# Surrogate-model predictions for possibly hypothetical materials (not simulated directly)

crystal & space group & method & remark & ω_max(Γ) [cm⁻¹] \\
\hline
MgCu2AsF3 & R3m, rhombohedral & ML-DFT-r2SCAN & without LO-TO splitting & 457 \\
praseodymium platinum silicide Pr2PtSi3 & P6/mmm, hexagonal & ML-DFT-r2SCAN & without LO-TO splitting & 437 \\
KRb2Br2ClO9 & Pm, monoclinic & ML-DFT-r2SCAN & without LO-TO splitting & 993 \\
nickel zirconium oxide Ni3ZrO5 & Pca21, orthorhombic & ML-r²SCAN+U & without LO-TO splitting & 675 \\
neodymium niobium oxide NdNbO4 & P21/c, monoclinic & ML-DFT-HSE06 & without LO-TO splitting & 858 \\
In3AsTe3 & Pmn21 & ML-r²SCAN+rVV10 & without LO-TO splitting & 217 \\
C18H10Cl2O2 & P-1 & ML-DFT-r2SCAN & without LO-TO splitting & 3045 \\
Sr2TaTi2NbCrO11 & Pm, monoclinic & ML-DFT-r2SCAN & without LO-TO splitting & 804 \\
Be8Ge18O41(BO3)2 & C2 & ML-DFT-r2SCAN & without LO-TO splitting & 1355 \\
Cs2BaZn4Ga4Sb8O32 & P1 & ML-DFT-r2SCAN & without LO-TO splitting & 777 \\
intermetallic Mn3Rh & Pm-3m, cubic & ML-DFT-r2SCAN & without LO-TO splitting & 262 \\
K24NaLi7Ti8O32 & Imm2, orthorhombic & ML-DFT-r2SCAN & without LO-TO splitting & 853 \\
Bi2O2(CN2) & P-3m1 & ML-DFT-r2SCAN & without LO-TO splitting & 2169 \\
Hf3Ti3Si3Ni10B3 & P4/mmm, tetragonal & ML-DFT-r2SCAN & without LO-TO splitting & 657 \\
Mg11As4Se5 & I-4m2, tetragonal & ML-DFT-r2SCAN & without LO-TO splitting & 350 \\
palladium scandium bismuth oxide PdScBiO6 & P42nm, tetragonal & ML-DFT-r2SCAN & without LO-TO splitting & 699 \\
lithium niobium oxide LiNbO3 & Pc, monoclinic & ML-DFT-PBEsol & without LO-TO splitting & 882 \\
lanthanum bismuth sulfide La2Bi4S9 & C2, monoclinic & ML-DFT-r2SCAN & without LO-TO splitting & 295 \\
Hg3Mo2Se9 & P21/m & ML-DFT-HSE06 & without LO-TO splitting & 330 \\
Sr3TaP3O & Pbcm & ML-r²SCAN+rVV10 & without LO-TO splitting & 678 \\
Al10CdB2O19 & P-4m2, tetragonal & ML-r²SCAN+rVV10 & without LO-TO splitting & 1088 \\
indium bismuth sulfide InBi3S6 & Cm, monoclinic & ML-r²SCAN+rVV10 & without LO-TO splitting & 305 \\
K2Sn(NH2)6 & P-3, trigonal & ML-r²SCAN+rVV10 & without LO-TO splitting & 3708 \\
C4H14F5Re2Sc & Ibam & ML-r²SCAN+rVV10 & without LO-TO splitting & 3405 \\
cesium yttrium telluride CsYTe2 & P63/mmc, hexagonal & ML-r²SCAN+rVV10 & without LO-TO splitting & 178 \\
silver zinc chloride Ag2ZnCl4 & Pmma, orthorhombic & ML-DFT-r2SCAN & without LO-TO splitting & 299 \\
orthorhombic inverse perovskite Sr3SiO & - & ML-DFT-r2SCAN & without LO-TO splitting & 367 \\
NaBa4Er2B8O18IBr2 & P42nm, tetragonal & ML-DFT-r2SCAN & without LO-TO splitting & 1449 \\
strontium titanium oxide Sr2TiO4 & Pnma, orthorhombic & ML-DFT-r2SCAN & without LO-TO splitting & 812 \\
bismuth sulfide Bi2S3 & P21/c, monoclinic & ML-DFT-r2SCAN & without LO-TO splitting & 293 \\
barium calcium tin oxide Ba8Ca2SnO12 & Pna21, orthorhombic & ML-DFT-r2SCAN & without LO-TO splitting & 557 \\
manganese iron indium oxide MnFe3In4O12 & P21/m, monoclinic & ML-r²SCAN+U & without LO-TO splitting & 679 \\